Estimates from a network trained on simulations for possibly hypothetical materials

MnTiO3 (0001)/BaNiF6 (10-10) stack
functional: ML-r²SCAN+rVV10 with HSE06 band edges
VBO (film relative to the substrate): 2.6 eV

C2/c Al2Ge2O7(11-1) on F-43m InP(110)
functional: ML-r²SCAN+rVV10 with HSE06 band edges
VBO (film relative to the substrate): -3.1 eV

Pnnm RuSb2(110) on Pnma Sb2Se3(100)
functional: ML-r²SCAN+rVV10 with HSE06 band edges
VBO (film relative to the substrate): 0.4 eV

BaSe (100)/K2S3 (010) stack
functional: ML-r²SCAN+rVV10 with HSE06 band edges
VBO (film relative to the substrate): 0.1 eV

Pmn21 Te2SO7(010) on Pm-3m SrTiO3(100)
functional: ML-r²SCAN+rVV10 with HSE06 band edges
VBO (film relative to the substrate): -3.1 eV

RbNdS2 (10-14)/TiO2 (112) [I41/amd] stack
functional: ML-r²SCAN+rVV10 with HSE06 band edges
remark: 4f levels left out
VBO (film relative to the substrate): 2.3 eV

P4/nmm SrHCl(001) on I4/mmm La2O2Te(103)
functional: ML-r²SCAN+rVV10 with HSE06 band edges
VBO (film relative to the substrate): -2.4 eV

CuAlS2 (103)/trigonal SiO2 (10-10) stack
functional: ML-r²SCAN+rVV10 with HSE06 band edges
VBO (film relative to the substrate): 3.6 eV